Values estimated by a neural network (not calculations)

ML-DFT-r2SCAN run on Lu2W3O12 (R-3c, #167) finished: rigidity modulus = 18 GPa